Machine-learning estimates, not calculations

With ML-HSE06, we obtain for one As atom in place of a host C atom and B substituting for Si on neighbouring sites in 4H-SiC (P63mc) a neutral binding energy of 4.42 eV.
With ML-HSE06, we obtain for a nearest-neighbor pair of substitutional Sn on the Hf sublattice and Sn substituting for Hf in polar orthorhombic HfO2 a binding energy (attraction positive) for Sn_Hf(0) + Sn_Hf(+1) → Sn_Hf–Sn_Hf(+1) of 0.14 eV.
With surrogate HSE06, we obtain for the nearest-neighbour configuration of Sn at a site normally held by Ga and a single N interstitial in wurtzite GaN a binding energy (positive if they attract) (Sn_Ga(+1) + N_i(-1) → Sn_Ga–N_i(0)) of 0.68 eV.
With surrogate HSE06, we obtain for Cd on the Al site paired with a La_Al substitution in α-Al2O3 an energy gain upon Cd_Al(-1) + La_Al(0) → Cd_Al–La_Al(-1) of 0.09 eV.
With ML-predicted HSE06, we obtain for a nearest-neighbor pair of lutetium at a zirconium site and lanthanum in place of one zirconium atom in monoclinic ZrO2 a binding energy for E_F pinned at the host's own trapped hole's level of 1 eV.
With ML-predicted HSE, we obtain for N in an interstitial position paired with vanadium in an interstitial position in Si an Eb (> 0 is attractive) for (N_i-vanadium_i)[+1] from N_i[0] + vanadium_i[+1] of 2.13 eV.
With ML-estimated HSE06, we obtain for Sc occupying one Hf site as a nearest neighbour of the Zn-on-Hf substitution in HfZrO4 (Pc) (an ordered alloy) a binding energy, neutral complex from neutral partners of 0.82 eV.
Calculations on the first-neighbour pair formed by substitutional Se on the O site and an interstitial O atom in wurtzite ZnO with ML-estimated HSE06 yield an energy lowering upon pairing, Se_O(+1) + O_i(+1) → Se_O–O_i(+2) of 0.86 eV.
Calculations on the Cl interstitial next to one Ge atom in place of a host Ga atom in β-Ga2O3 (C2/m) with estimated HSE06 yield a binding energy of the pair in charge state +1 of -0.04 eV.
With surrogate HSE06, we obtain for a nearest-neighbor pair of interstitial beryllium and tungsten substituting for zinc in zinc-blende ZnS an energy lowering upon pairing, W_Zn(-1) + Be_i(0) → W_Zn–Be_i(-1) of 1.2 eV.